| Formula | Space group | Functional | Largest atomic moment [μB] |
|---|---|---|---|
| CoAl24B7N32 | P1 | ML-PBE0 | 2.5 |
| Bi4Mo2O11(O2) | P1 | ML-r²SCAN | 0.4 |
| Ba9Ta3Ti6Re4O28 | P4/mmm | ML-r²SCAN | 0.4 |
| PbMn3S4 | Pbcm | ML-r²SCAN | 4 |